Neural-network predictions for real and hypothetical materials

ML-r2SCAN+rVV10 with HSE06 band edges run on Cd(0001)/LiF(001) finished: n-type SBH = 5.9 eV